Output of a DFT surrogate for possibly hypothetical materials

amorphous As67Al33 oxynitride with 26% N was studied in an ML model of a learned potential, where its density (d) equals 3.77 g/cc.
Within ML-HSE06, Ag1 Al1 Si1 Te4 in I-4, #82 is found to have an estimated energy band gap of 1.89 eV.
Within ML-r²SCAN+rVV10, Ca(100) grown on 1T'-MoTe2(001) (remark: this method failed a lab check) is found to have a W_sep of 1.40 J/m^2.
Within ML-r²SCAN+rVV10, Ca(111)/B-type pentoxide-structured Ta2O5(100) (remark: this method failed a lab check) is found to have a W_sep of 2.00 J/m^2.
Within ML-r²SCAN, a B7 Be1 Ta4(10-13) slab in P-6m2, #187 is found to have an E_surf of 2.50 J/m^2.
non-crystalline SiLaTiON (21 at.% Si, 15 at.% La, 3.6 at.% Ti, 38.1 at.% O and 22.4 at.% N) was studied in ML-r²SCAN (remark: a learned potential made the glass), where its estimated band gap Eg including band-tail states equals 2.52 eV.
Within ML-r²SCAN+rVV10, a Bi2 Si3 Te9(0001) slab in P63/m, #176 is found to have a VBM depth below vacuum of 5.19 eV.
Within ML-r²SCAN+rVV10, an Ag(111) contact to ML GeS is found to have a Wad (unrelaxed) of 0.81 J/m^2.
Within ML-DD-RSH-CAM, Al_{Ge} in Ge1 H2 Si4 in P3m1, #156 (remark: further charges may be stable) is found to have a transition level ε(0/1-) measured from the VBM of 0.31 eV.
a Rb1 S4 Sc2 U1(0001) slab in R-3m, #166 was studied in ML-r²SCAN, where its WF equals 2.02 eV.
B7 Sb8 Y1 in Cm, #8 was studied in ML-r²SCAN, where its average linear thermal expansion coefficient at room temperature equals 5.9 10⁻⁶/K.
The (041) surface of La5CoGe2 in Pbam was studied in ML-r²SCAN, where its adsorption energy of CO calculated with the r²SCAN functional equals -2.49 eV.
Within ML-r²SCAN+rVV10 with HSE06 band edges, a film of Co2FeAl(100) on GeAsSe(001) (remark: this method failed a lab check) is found to have a barrier height ΦBn of 1.33 eV.
Within ML-r²SCAN, a Hf2 Ni6 O14 Si1(101) slab in C2/m, #12 (from the bulk band edges) is found to have a VBM depth below vacuum of 6.03 eV.
Within ML-r²SCAN+D3, non-crystalline Se-Ge-Ga-Sb (25 at.% Ge, 14 at.% Ga and 11 at.% Sb, balance Se) (remark: a learned potential made the glass) is found to have an estimated electronic gap not counting tail states of 1.49 eV.
Bi5 Sr3 in I-4m2, #119 was studied in ML-r²SCAN+rVV10, where its formation enthalpy equals -0.73 eV/atom.
Within ML-r²SCAN+rVV10, non-crystalline silicon phosphorus boron aluminum oxide (P/(Si+P+B+Al) = 0.26, B/(Si+P+B+Al) = 0.14, Al/(Si+P+B+Al) = 0.05) (remark: a learned potential made the glass) is found to have a mass per unit volume of 2.26 g/cc.
Within ML-r²SCAN, N8 V1 Zr7 in Fm-3m, #225 is found to have an average linear thermal expansion coefficient at room temperature of 6.7 10⁻⁶/K.
Neutral V_{Se} in Ni1 Pd4 Se9 Ta2 in P-3m1, #164 (Se-rich conditions) was studied in ML-r²SCAN+rVV10, where its ΔEf equals 2.32 eV.
Within ML-r²SCAN, Ta3B in P42/n is found to have a G of 114 GPa.
Within ML-r²SCAN, As3 Ge1 Ir6 La1 in P-3m1, #164 is found to have an estimated energy band gap of 0.00 eV.
Within ML-r²SCAN, the (010) facet of La2O2(CO3) (lanthanum dioxycarbonate) in Ama2, #40 is found to have an Ead of C using r²SCAN of 4.71 eV.
Within ML-DD-RSH-CAM, Cd_{Ga} in Cd2 Ga1 N4 Sb1 in Pmn21, #31 (remark: further charges may be stable) is found to have a transition level ε(0/1-) measured from the VBM of 0.36 eV.
Sc3TaO7 in C2221 was studied in ML-r²SCAN, where its clamped-ion dielectric permittivity ε(∞) equals 4.62.